Estimates, from a fitted model

For each compound: ML-estimated highest Γ-point phonon frequency [THz]; ML-estimated average volume per atom [Å³]; ML-estimated elastic modulus E [GPa]; ML-estimated heat conductivity [W/(m K)]
Rb2TiTeF10: 20.4, 16.78, 29.8, 0.70
triclinic PtP15 (P-1): 16.3, 19.43, 89, 9.3
La2S2Se: 7.89, 26.6, 82, 1.99
NiO4Rh2: 18.9, 10.78, 129, 7.5
BiSb3O9: 25.2, 12.41, 187, 4.14
CsNb(AsO4)F: 28.7, 17.80, 55, 1.01
CsHg(BrO3)Cl2: 25.7, 25.3, 16.7, 0.51
CdMn: 5.85, 18.06, 78, 25.7